Output of a DFT surrogate for real and hypothetical materials (not simulated directly).

When amorphous Ti46N28B26 oxide is calculated with ML-r²SCAN+rVV10 (remark: a learned potential made the glass), the Young's modulus is 68 GPa.
When lutetium-germanium-tellurium glass (4 at.% Lu, 7 at.% Ge and 89 at.% Te) is calculated with ML-r²SCAN+rVV10 (remark: a learned potential made the glass), the Young's modulus is 19.8 GPa.
We ran ML-r²SCAN on amorphous Co92P8 (remark: a learned potential made the glass; the modulus is about 15% above a fully relaxed glass's) and found that its Young's modulus is 157 GPa.
When silicon-antimony-phosphorus-tellurium glass (41 at.% Si, 26 at.% Sb, 6 at.% P and 27 at.% Te) is calculated with ML-r²SCAN+rVV10 (remark: a learned potential made the glass), the Young's modulus is 38.0 GPa.
When amorphous Hf63Ti21La10Nb6 oxide is calculated with ML-r²SCAN+rVV10 (remark: a learned potential made the glass), the Young's modulus is 131 GPa.
We ran ML-r²SCAN+rVV10 on amorphous Te oxynitride with 16% N (remark: a learned potential made the glass) and found that its Young's modulus is 43.4 GPa.
We ran ML-r²SCAN+rVV10 on Si19.8La6.8Y6.1Bi3.2O64 glass (remark: a learned potential made the glass) and found that its Young's modulus is 75 GPa.
When Si23.8B16.5O34.6N25.1 glass is calculated with ML-r²SCAN+rVV10 (remark: a learned potential made the glass), the Young's modulus is 102 GPa.
We ran ML-r²SCAN+rVV10 on silver-gallium-antimony glass (35 at.% Ag, 15 at.% Ga and 50 at.% Sb) (remark: a learned potential made the glass) and found that its Young's modulus is 43.0 GPa.
We ran ML-r²SCAN+rVV10 on amorphous Si57Hf43 oxynitride with 25% N (remark: a learned potential made the glass) and found that its Young's modulus is 121 GPa.
When amorphous N70Ni21Zr9 oxide is calculated with ML-r²SCAN+rVV10 (remark: a learned potential made the glass), the Young's modulus is 46.0 GPa.
When Zn23.8In8.8Ga8.4Sn3.1O55.8 glass is calculated with ML-r²SCAN+rVV10 (remark: a learned potential made the glass), the Young's modulus is 102 GPa.
We ran ML-r²SCAN+rVV10 on amorphous Si73B15Zr12 oxide (remark: a learned potential made the glass) and found that its Young's modulus is 58 GPa.
When amorphous Hf76Ca16Ti8 oxide is calculated with ML-r²SCAN+rVV10 (remark: a learned potential made the glass), the Young's modulus is 132 GPa.
We ran ML-r²SCAN on amorphous Fe65Si17Ta13Ti5 (remark: a learned potential made the glass; the modulus is about 15% above a fully relaxed glass's) and found that its Young's modulus is 156 GPa.
When germanium-tellurium-selenium glass (18 at.% Ge, 22 at.% Te and 60 at.% Se) is calculated with ML-r²SCAN+rVV10 (remark: a learned potential made the glass), the Young's modulus is 14.9 GPa.